Estimates, from a fitted model

Columns: ML-estimated enthalpy of formation [eV/atom]; ML-estimated linear thermal expansion coefficient [10⁻⁶/K]
europium(III) bromide (No. 148): -2.01, 23.7
RbCdI3: -1.13, 31.0
AlGe: -0.05, 11.4
HClO4: -0.26, 46.6
Ho4S3N2: -2.22, 8.1
Co0.95Ir0.05S0.89: -0.50, 11.0
Gd2CdSn2S8: -1.24, 11.4
ZnCuO2: -1.27, 8.6